All results below come from a machine-learned surrogate that estimates what the named method would give; none is a calculation or measurement. Some random noise has been added.

With exchange and correlation described by ML-predicted r²SCAN, the work of adhesion (energy per area to part the interface into relaxed surfaces, leaving the impurity where the energy is lower) for the Au(001)/TiN(001) boundary decorated with N at a coverage of 0.70 ML (remark: not checked against measurements) is about 0.7 J/m².
If ML-predicted r²SCAN is used for Cr(110) on KCl(110) with 5.5e14 atoms/cm² of Mn trapped beneath the film (remark: not checked against measurements), the resulting relaxed separation work is 0.65 J/m².
Turning to the Ir(111)/Ni2B(101) junction incorporating 5.2 atoms of Al per square nanometre (remark: this method has passed no lab check, and failed one on pairs that react), the ML-predicted r2SCAN+rVV10 relaxed separation work (lower of the values for leaving the impurity on the film or on the substrate) amounts to 4.1 J/m².
The ML-predicted r²SCAN number for the work of adhesion (energy per area to part the interface into relaxed surfaces, leaving the impurity where the energy is lower) of Ni(001)/TiN(001) with O impurities at 2.5e14 cm⁻² between film and substrate (remark: not checked against measurements) is 1.68 J/m².
ML-predicted r2SCAN+rVV10 separation energy per unit area (after relaxation, impurity kept on the side that minimizes the energy) for In(101) deposited over S at 1.20 monolayer coverage on BaWO4(001) (remark: this method failed a lab check: a work of adhesion's change between two substrates): 0.33 J/m².
For TiSi-terminated Ti5Si3(0001) coated with In(101), with 8.4 atoms/nm² of N at the boundary (remark: this method has passed no lab check, and failed one on pairs that react), the ML-predicted r2SCAN+rVV10 relaxed interfacial work of separation is 1.1 J/m².
Result for the Al3Sc(111)/VSi-terminated V3Si(001) boundary decorated with 10.7 atoms/nm² of F (remark: not checked against measurements), ML-predicted r²SCAN level, relaxed work of separation (impurity left on the energetically preferred surface): 0.8 J/m².
